Estimates, from a fitted model

For each compound: ML-estimated shear modulus [GPa]; ML-estimated Youngs modulus [GPa]; ML-estimated fusion temperature [K]; ML-estimated bulk modulus [GPa]
Li₃BrF₂: 30.8, 74, 960, 48.1
Ca₀.₈₆Lu₀.₁₄Si₂: 40.0, 97, 1400, 67
hexagonal Lu₁₀Ni₁.₈₃Al₂.₁₇ (P6₃/mmc): 33.1, 87, 1300, 65
BiFe₂: 33.4, 90, 1100, 87
LuTi₂: 34.4, 89, 1700, 78
ZrNb₂: 24.1, 65, 2000, 139
Rh₃B₂: 83, 223, 1700, 253
Tb₂Zn₃Cu₂₄As₁₃: 33.6, 89, 1200, 98
Cd₀.₉₁Cu₀.₀₉O: 40.2, 107, 1400, 137
Sm3ClO4: 43.7, 113, 2200, 96
CaGeS₃: 20.5, 53, 1100, 39.7
LaTb₄YbO₉: 67, 177, 2500, 142
NiMg(SiO₃)₂: 87, 214, 1800, 139
rhombohedral In₆Bi (R-3m): 9.3, 26.0, 380, 38.6
MoCoC2 (P-6m2): 148, 381, 1900, 295
Al₂Br₃F₂₁: 9.8, 24.3, 320, 13.4
Li₂PdF₄: 27.0, 69, 950, 51
Sb2VAu: 31.7, 87, 1100, 86
Al₁.₂₅Pt₂.₇₅: 79, 218, 1700, 233
Nb₃GeC₂: 128, 325, 2500, 227
Ce2Ti17: 39.2, 103, 1600, 89
Ca₀.₄Mg₀.₆O: 98, 232, 2500, 132
Zr3RuO8: 80, 218, 2100, 203
Sr₂TiSiO₆: 119, 300, 2100, 180
Li₀.₂₅Na₀.₇₅Cl: 15.4, 37.3, 930, 26.6
W₄In₂O₁₅: 20.8, 53, 1300, 36.9
Ti₁.₉₈Li₀.₀₂AlN: 114, 276, 2300, 171
Tm2CaSm2O7 (I4/mmm): 73, 178, 2400, 139
KBaHoSnF8: 23.2, 58, 1000, 48.3
Ca₀.₉₈Sr₀.₀₂CO₃: 34.0, 83, 1300, 70
SrNd₂Sc₂O₇: 81, 201, 2400, 152
Ni₀.₉₉Pt₀.₀₁F₂: 45.3, 115, 1500, 119